Machine-learning estimates, not calculations

{"formula": "gallium(III) nitride", "case": "Cu_{Ga}-Ti_{Ga} complex", "xc": "ML-HSE06", "binding energy Eb (Cu_{Ga}[2-] + Ti_{Ga}[+] -> (Cu_{Ga}–Ti_{Ga})[-], > 0 is attractive) [eV]": 1.15}